Machine-learning estimates, not calculations

At the ML-estimated HSE06 level, Si substituting for Hf directly beside interstitial Ni in monoclinic HfO2 shows an energy gain upon Si_Hf(0) + Ni_i(0) → Si_Hf–Ni_i(0) of 1.39 eV. At the ML-r2SCAN level, interstitially diffusing N in charge state +2 in 3C-SiC shows a migration energy of 2.52 eV. According to surrogate HSE06, substitutional S on the Si sublattice beside a C_Si substitution in zinc-blende SiGe (an ordered alloy) has an energy gain upon C_Si(0) + S_Si(+2) → C_Si–S_Si(+2) of 0.03 eV. According to estimated HSE06, the Mn_Zr-Ti_Zr pair in monoclinic ZrO2 has a stabilization energy of the pair in Mn_Zr(-2) + Ti_Zr(0) → Mn_Zr–Ti_Zr(-2) of 0.19 eV. At the ML-hybrid DFT (HSE06) level, a Be substitutional on B paired with an interstitial vanadium atom in h-BN in P6₃/mmc, hexagonal (remark: shallow levels aren't counted) shows a transition level above valence band (+1/0) of 3.54 eV. At the ML-HSE06 level, iron in place of one aluminum atom next to sulfur in place of one oxygen atom in α-Al2O3 shows a binding energy (positive if they attract) (Fermi level at the valence band's top) of -0.42 eV. According to estimated HSE06, Mn in place of one Al atom next to substitutional Ti on the Al sublattice in wurtzite AlN (remark: shallow levels aren't counted) has a +1/0 charge-state transition energy above the VBM of 1.69 eV. According to estimated HSE06, interstitial Co atoms in charge state +3 in GaAs (zinc-blende) has an energy barrier for diffusion (excluding formation) of 1.2 eV. At the estimated r2SCAN level, vacancy-assisted Cl on Pt sites (with V_Pt) in fcc Pt shows a hopping barrier for long-range diffusion of 0.79 eV. According to ML-predicted HSE06, the Cl_i-F_i pair in diamond has an equilibrium binding energy at mid-gap of 2.46 eV. At the ML-predicted HSE06 level, a complex of an extra, interstitial C atom and an extra, interstitial Cu atom in rutile SnO2 (remark: shallow levels aren't counted) shows a transition level above valence band (0/-1) of 2.8 eV. At the surrogate HSE06 level, the B_Si-Cl_Si pair in diamond cubic Si in Fd-3m shows a binding energy in the neutral charge state of 1.69 eV. At the surrogate HSE06 level, the F interstitial immediately neighbouring La substituting for Ga in wurtzite GaN in P63mc (remark: shallow levels aren't counted) shows a transition level above valence band (+2/+1) of 0.05 eV. According to ML-HSE06, Ta substituting for Ge paired with substitutional W on the Ge sublattice in rutile GeO2 has a fixed-charge binding energy for Ta_Ge(+1) + W_Ge(0) → Ta_Ge–W_Ge(+1) of 0.37 eV. At the ML-HSE06 level, the Li_Ga-F_i complex in β-Ga2O3 (remark: shallow levels aren't counted) shows a location of ε(0/-1) above the valence band edge of 1.49 eV. According to ML-predicted HSE06, the +1 state of diffusing Ta interstitials in ZnTe in F-43m (zinc-blende) has a migration barrier of 1.39 eV.